Estimates, from a fitted model

Columns: ML-estimated heat of formation [eV/atom]; ML-estimated volume per atom [Å³]; ML-estimated highest optical mode frequency [THz]; ML-estimated characteristic Debye temperature [K]; ML-estimated incompressibility [GPa]
RbSb4H13 | 0.13 18.47 74.3 160 7.9
ZnGa2 | -0.06 17.78 5.65 290 65
HCdN | 0.05 12.44 61.6 290 58
RbGaO2 | -2.14 16.41 22.2 340 74
Mo0.41Pt2.59 (Immm, No. 71) | -0.13 15.01 5.78 270 280
Zr0.98Cd0.02O2 | -3.78 11.46 22.2 570 180
GeTe2P2Cl22 | -0.72 28.3 17.6 150 10
cesium tetrabromopalladate (Cs2PdBr4) | -1.44 41.8 7.18 110 11
Mn4C7 | 0.26 9.71 42.5 560 140
Mn7Co2 | -0.11 12.44 8.92 440 120
HoFe4Pt8 | -0.42 15.19 7.47 280 220
TlNBr2 | -0.27 29.6 22.2 110 16
V(MnAl)6 | -0.28 13.64 11.0 540 120
Sn3SO6 | -1.68 14.99 26.1 320 67
Li0.4Te0.05W0.95O3 | -2.18 12.58 30.4 340 80
ZnH8O8 | -0.71 9.09 92.2 340 23
CaAl | -0.30 26.8 8.81 370 40
I4/mcm Er5Si3 | -0.83 23.2 8.84 300 79
Ge3Mg | -0.05 20.0 7.76 310 60
LiIF2O2 | -1.52 13.74 23.4 260 26
Rb2Pt | -0.10 34.7 4.33 130 20
Na3WClO3 | -2.09 16.67 25.2 290 38
HoCd | -0.40 25.3 3.54 220 62
As0.1Ta0.9F5 | -3.21 14.74 25.2 200 13
platinous bromide (PtBr2) | -0.32 27.1 7.56 120 19
Tl12As4O13 | -1.04 20.3 20.8 140 24
ordered Cs1.5Li0.5MoO4 | -2.25 20.5 27.7 210 24
lithium trifluoroberyllate (LiBeF3) | -3.41 10.67 27.0 470 36
Na5V2H13C4O16 | -1.42 10.04 91.5 390 32
Ag3PSe3 | -0.15 22.8 11.5 130 30
ZrC0.3N0.7 | -1.70 12.35 16.9 630 240
Mn2.5Zn0.5N1.95 (I4/mmm, No. 139) | -0.45 10.84 18.2 500 130